# Machine-learning estimates for materials that may not exist (not first-principles results)

V₃Si contact on AlAs (110) by ML-r²SCAN with HSE06 band edges (remark: this method failed a lab check) => electron barrier 0.7 eV
TiGa₃ contact on Si (100), with interfacial Pt by ML-r²SCAN with HSE06 band edges (remark: this method failed a lab check) => electron barrier 0.5 eV
NbZn₃ contact on Ge (111) by ML-r²SCAN with HSE06 band edges (remark: this method failed a lab check) => electron barrier 0.6 eV
Sc₃RuC₄ contact on β-Ga₂O₃ (100) by ML-r²SCAN with HSE06 band edges (remark: this method failed a lab check) => electron barrier 0.0 eV
OsB₂ contact on InGaAs₂ (001) by ML-r²SCAN with HSE06 band edges (remark: this method failed a lab check) => electron barrier -0.1 eV
Au₅Sn contact on ZnO (0001) by ML-r²SCAN with HSE06 band edges (remark: this method failed a lab check) => electron barrier -0.1 eV
PdCu contact on InGaAs₂ (001) by ML-r²SCAN with HSE06 band edges (remark: this method failed a lab check) => electron barrier 0.0 eV
Hf3Rh5 on c-BN(001) by ML-r²SCAN with HSE06 band edges (remark: this method failed a lab check) => electron barrier 3.4 eV
TiRh₃ contact on Si (111), with interfacial Er by ML-r²SCAN with HSE06 band edges (remark: this method failed a lab check; 4f levels left out) => electron barrier 0.5 eV
ScZn₁₂ contact on GaP (100) by ML-r²SCAN with HSE06 band edges (remark: this method failed a lab check) => electron barrier 1.0 eV
ZrNi₂Ga contact on ZnO (0001) by ML-r²SCAN with HSE06 band edges (remark: this method failed a lab check) => electron barrier -0.9 eV
Mg₅Ga₂ contact on α-Ga₂O₃ (0001) by ML-r²SCAN with HSE06 band edges (remark: this method failed a lab check) => electron barrier 0.0 eV
RhGa contact on GaN (101̄0) by ML-r²SCAN with HSE06 band edges (remark: this method failed a lab check) => electron barrier 1.2 eV
TaAl₃ contact on SiGe (110) by ML-r²SCAN with HSE06 band edges (remark: this method failed a lab check) => electron barrier 0.6 eV
YCu₅ contact on Si (100), with interfacial Pt by ML-r²SCAN with HSE06 band edges (remark: this method failed a lab check) => electron barrier 0.4 eV
CrB contact on H-terminated diamond (111) by ML-r²SCAN with HSE06 band edges (remark: this method failed a lab check) => electron barrier 4.7 eV
Sc₅Si₃ contact on GaAs (110) by ML-r²SCAN with HSE06 band edges (remark: this method failed a lab check) => electron barrier 0.4 eV
ScGa₃ contact on AlGaN₂ (0001̄) by ML-r²SCAN with HSE06 band edges (remark: this method failed a lab check) => electron barrier 1.9 eV
LaZn₅ contact on AlGaN₂ (101̄0) by ML-r²SCAN with HSE06 band edges (remark: this method failed a lab check) => electron barrier 1.8 eV
V₃Pt contact on AlGaAs₂ (001) by ML-r²SCAN with HSE06 band edges (remark: this method failed a lab check) => electron barrier 1.0 eV
YPt₂ contact on BP (110) by ML-r²SCAN with HSE06 band edges (remark: this method failed a lab check) => electron barrier 1.3 eV
Sc₅Sn₃ contact on AlGaN₂ (101̄0) by ML-r²SCAN with HSE06 band edges (remark: this method failed a lab check) => electron barrier 1.6 eV
NbO contact on α-Ga₂O₃ (0001) by ML-r²SCAN with HSE06 band edges (remark: this method failed a lab check) => electron barrier 0.7 eV
Sc₅Sn₃ contact on N-terminated diamond (100) by ML-r²SCAN with HSE06 band edges (remark: this method failed a lab check) => electron barrier 3.5 eV
ScNi₂ contact on H-terminated diamond (100) by ML-r²SCAN with HSE06 band edges (remark: this method failed a lab check) => electron barrier 3.8 eV
PdSn contact on 4H-SiC (0001̄) by ML-r²SCAN with HSE06 band edges (remark: this method failed a lab check) => electron barrier 1.4 eV
Rh₃Te₂ contact on Si (111) by ML-r²SCAN with HSE06 band edges (remark: this method failed a lab check) => electron barrier 0.6 eV
MoNi₃ contact on Ge (100) by ML-r²SCAN with HSE06 band edges (remark: this method failed a lab check) => electron barrier 0.6 eV
Pd5In3 on AlAs(001) by ML-r²SCAN with HSE06 band edges (remark: this method failed a lab check) => electron barrier 1.0 eV
PdSn contact on β-Ga₂O₃ (2̄01) by ML-r²SCAN with HSE06 band edges (remark: this method failed a lab check) => electron barrier 0.7 eV
Zr₂Ga contact on c-BN (110) by ML-r²SCAN with HSE06 band edges (remark: this method failed a lab check) => electron barrier 3.2 eV
ScNi2Ga on c-BN(110) by ML-r²SCAN with HSE06 band edges (remark: this method failed a lab check) => electron barrier 2.8 eV